Estimates, from a fitted model

Columns: ML-estimated atomic volume Ω [Å³/atom]; ML-estimated melting temperature [K]; ML-estimated incompressibility [GPa]; ML-estimated Debye temperature [K]; ML-estimated highest zone-centre phonon frequency [wavenumbers]
ErTlN, 18.95 1531 77 198 430
H10PbC4I3NSe (P212121), 16.15 505 11.4 157 3000
Fe$_{3}$Pb$_{1.6}$Sn$_{0.4}$, 17.21 1189 73 236 250
SrBiNO5, 14.82 1029 45.7 256 1300
Ba$_{3}$KRu$_{2}$O$_{9}$, 15.53 1537 75 293 790
Cs$_{3}$Li$_{2}$TiHF$_{10}$, 16.37 648 22.3 225 1000
H$_{5}$HgC$_{2}$AsO$_{3}$, 11.52 495 15.5 213 2800
NbS$_{24}$F$_{3}$, 24.1 425 11.4 195 680
Ce$_{2}$Zn$_{5}$As (Cmcm, No. 63), 20.4 1403 71 272 220
Sr$_{2}$MgN$_{2}$, 19.21 1474 70 353 560
RbMn$_{0.4}$Fe$_{0.6}$F$_{3}$, 14.99 1169 68 352 450
Sb$_{3}$S$_{4}$Cl$_{5}$O$_{10}$, 20.1 465 14.9 194 960
CsAlTe$_{2}$, 40.1 1067 13.0 115 360
C$_{0.4}$Hf$_{2}$N$_{1.6}$Se, 14.94 2473 166 368 740
KLuO$_{2}$ (R$\bar{3}$m, No. 166), 15.27 2240 91 390 500
SrLa$_{6}$Sm$_{6}$Si$_{3}$H$_{2}$O$_{26}$ (P6mm, No. 183), 14.16 1987 131 403 1200
ErAgSb$_{5}$, 27.2 984 58 200 170
GdPt$_{2}$Sn$_{0.99}$Ge$_{0.01}$, 20.1 1827 127 215 180
Cs$_{3}$Li$_{4}$BrO$_{3}$, 21.4 913 23.6 203 600
ScFeN$_{2}$, 11.10 1966 181 552 680
Y2Zr3Zn3F24, 14.23 1122 63 364 640
GaCl$_{4}$, 29.6 295 8.6 145 450
Sr$_{4}$MgAl$_{4}$C$_{2}$H$_{6}$O$_{18}$, 10.63 1266 75 490 2500
GdYO2, 14.76 2596 139 392 450